Estimated by a model fitted to DFT

compound, system, method, result
zinc-blende InP, O_P substitutional defect paired with an interstitial F atom at nearest-neighbour distance, ML-predicted HSE06, binding energy associated with O_P(+1) + F_i(-1) → O_P–F_i(0) 1.23 eV
zinc-blende AlAs, sodium atom at an interstitial site beside tungsten substituting for aluminum, ML-HSE06, neutral complex dissociation energy 0.89 eV